formula; method; remark; electron barrier [eV]
interface between amorphous Mg0.6Hf0.4O1.4 and WS2 monolayer; ML-r2SCAN with hybrid band edges; "a learned potential made the glass; this method failed a lab check"; 2.64
interface between amorphous Ga0.5Ti0.5O1.07N0.46 and GaN; ML-r2SCAN with hybrid band edges; "a learned potential made the glass; this method failed a lab check"; 0.63
interface between amorphous Al0.6Hf0.4O1.7 and MoSe2 monolayer; ML-r2SCAN with hybrid band edges; "a learned potential made the glass; this method failed a lab check"; 1.93
interface between amorphous La0.9Sn0.1O0.94N0.4 and GaN; ML-r2SCAN with hybrid band edges; "a learned potential made the glass; this method failed a lab check"; 0.54
interface between amorphous Hf0.6Ta0.4O2.2 and Si; ML-r2SCAN with hybrid band edges; "a learned potential made the glass; this method failed a lab check"; 1.02
interface between amorphous Y0.9Si0.1O1.55 and Si; ML-r2SCAN with hybrid band edges; "a learned potential made the glass; this method failed a lab check"; 1.82
interface between amorphous HfxSi1−xO2 (x = 0.9) and MoTe2 monolayer; ML-r2SCAN with hybrid band edges; "a learned potential made the glass; this method failed a lab check"; 1.76
interface between amorphous P0.7Y0.3O2.2 and GaN; ML-r2SCAN with hybrid band edges; "a learned potential made the glass; this method failed a lab check"; 4.21
amorphous Mg0.5Sm0.5O1.07N0.12 on monolayer WS2; ML-r2SCAN with hybrid band edges; "a learned potential made the glass; this method failed a lab check; 4f levels left out"; 2.66
amorphous Ti0.5Ga0.5O1.27N0.32 on GaN; ML-r2SCAN with hybrid band edges; "a learned potential made the glass; this method failed a lab check"; 0.79
interface between amorphous La0.9Hf0.1O0.94N0.4 and GaN; ML-r2SCAN with hybrid band edges; "a learned potential made the glass; this method failed a lab check"; 0.73
interface between amorphous Y0.6Si0.4O1.7 and Ge; ML-r2SCAN with hybrid band edges; "a learned potential made the glass; this method failed a lab check"; 3.23
interface between amorphous Al0.9Sn0.1N1.03 and GaN; ML-r2SCAN with hybrid band edges; "a learned potential made the glass; this method failed a lab check"; 0.44
amorphous Al0.7Y0.3O1.09N0.27 on GaN; ML-r2SCAN with hybrid band edges; "a learned potential made the glass; this method failed a lab check"; 1.76
amorphous Zn0.6Al0.4O1.2 on GaN; ML-r2SCAN with hybrid band edges; "a learned potential made the glass; this method failed a lab check"; 0.66
interface between amorphous Al0.9Si0.1O1.55 and InP; ML-r2SCAN with hybrid band edges; "a learned potential made the glass; this method failed a lab check"; 3.05